Read every value below as a machine-learned estimate of what the stated method would give, not as a calculation or measurement. Some random noise has been added.

The interstitial binding energy (relative to the existing neutral cluster and a distant neutral interstitial, positive if bound) for a vacancy with three N on neighbouring lattice sites in germanium with an extra F atom between lattice sites attached, according to ML-estimated HSE06, is 2.5 eV.
The ML-estimated r2SCAN segregation energy (energy change on moving the dopant from inside the semiconductor to its most stable interface site) for In substituting for Si at the plane of contact between Ru (hcp) and SiGe(001) (remark: an idealized interface) is -0.4 eV.
Note that the ML-estimated r2SCAN+rVV10 work of separation for Mg(0001) on bixbyite-type Sc2O3(110) with 1 ML of O between them (remark: this method failed a lab check: a work of adhesion's change between two substrates) is 1.40 J/m2.
As for Ru at an interstitial site where W meets Si(110) (remark: an idealized interface), the energy of segregation (dopant at the optimal interface site minus dopant in the semiconductor) with ML-estimated r2SCAN comes out at -1.5 eV.
The ML-estimated r2SCAN result for the film-substrate work of separation (including relaxation, with the impurity remaining on the surface where it is more stable) of Os(0001) in contact with ZrO2-ended BaZrO3(001) (cubic perovskite structure) across an interface containing a sheet density of 5.7e14 Ti atoms per cm² (remark: not checked against measurements) is 2.49 J/m2.
Q: What is the ML-estimated r2SCAN interfacial segregation energy for the Zr5Ge3/Si(111) interface with the W_i defect (remark: an idealized interface)? A: about -3.2 eV.
If you need the solute segregation energy (energy with the dopant at its preferred interface site less that with it in the semiconductor) for a substitutional Be atom at the Si(110) face beneath a layer of ScIr (remark: an idealized interface), ML-estimated r2SCAN gives -0.96 eV.
Going by ML-estimated HSE06, the defect-pair binding energy (all species neutral, positive for attraction) for substitutional Ta on the Ga site with Cr occupying one Zn site as its nearest neighbour in InGaZnO4 (P2/m) should be -0.8 eV.
As for the Ru(0001)/C54-type TiSi2(010) stack with N at a coverage of 1/2 ML between the layers (remark: not checked against measurements), the work of separation (relaxed, with the impurity staying on whichever surface gives the lower energy) with ML-estimated r2SCAN comes out at about 2.8 J/m².
With the ML-estimated HSE06 functional, the pair stabilization energy (energy saved by combining two neutral defects into a neutral complex) for As on the Ge sublattice with an extra N atom between lattice sites as its nearest neighbour in germanium works out to 1.1 eV.
The predicted relaxed separation energy per unit area for the Zn(0001)/V-ended V3Si(111) (A15 structure) interface after the addition of a sheet density of 5.3e14 Cl atoms per cm² (remark: this method has passed no lab check, and failed one on pairs that react), using ML-estimated r2SCAN+rVV10, is 0.7 J/m2.
The predicted pairwise binding energy for a complex of Na at an interstitial site and the Co_i defect at nearest-neighbour separation in cubic BN (remark: all defects neutral), using ML-estimated HSE06, is 3.08 eV.
